Estimates for ideal, clean interfaces

{"formula": "cubic Fe(100) on top of cubic NbO(100)", "xc": "estimated r²SCAN+rVV10", "work of interfacial separation [J m-2]": 5.47}
{"formula": "Fm-3m MgSe(100) on Pm-3m BaZrO3(100)", "xc": "estimated r²SCAN+rVV10", "work of interfacial separation [J m-2]": 0.68}
{"formula": "Pm-3m NdZn(110) on I-4 Cu2ZnSnS4(100)", "xc": "estimated r²SCAN+rVV10", "remark": "this method failed a lab check: work of separation", "work of interfacial separation [J m-2]": 2.3}
{"formula": "tetragonal BaNb4O6(001) on top of hexagonal AlB2(10-12)", "xc": "estimated r²SCAN+rVV10", "work of interfacial separation [J m-2]": 2.11}
{"formula": "marcasite-type CuSe2(101) on top of sodalite-type Ca4Al6O13(100)", "xc": "estimated r²SCAN+rVV10", "remark": "this method failed a lab check: work of separation", "work of interfacial separation [J m-2]": 0.55}
{"formula": "rock-salt HoN(100) on top of cubic ZnSe(100)", "xc": "estimated r²SCAN+rVV10", "work of interfacial separation [J m-2]": 1.04}
{"formula": "orthorhombic Nb2C(100) on top of rhombohedral RbLuS2(0001)", "xc": "estimated r²SCAN+rVV10", "remark": "this method failed a lab check: work of separation", "work of interfacial separation [J m-2]": 0.24}
{"formula": "cubic LuMg(100) on top of C49 ZrSi2(021)", "xc": "estimated r²SCAN+rVV10", "work of interfacial separation [J m-2]": 2.94}
{"formula": "tetragonal Pd4Se(001) on top of cubic Fe(110)", "xc": "estimated r²SCAN+rVV10", "work of interfacial separation [J m-2]": 3.54}
{"formula": "Cmcm VB(010) on Fd-3m LaPt2(100)", "xc": "estimated r²SCAN+rVV10", "work of interfacial separation [J m-2]": 3.53}
{"formula": "WC-type MoP(10-11) on top of orthorhombic Nb2C(100)", "xc": "estimated r²SCAN+rVV10", "work of interfacial separation [J m-2]": 3.8}
{"formula": "Tl(0001) on a LiCl(001) substrate", "xc": "estimated r²SCAN+rVV10", "remark": "this method failed a lab check: a work of adhesion's change between two substrates", "work of separation (WoS) [J m-2]": 0.31}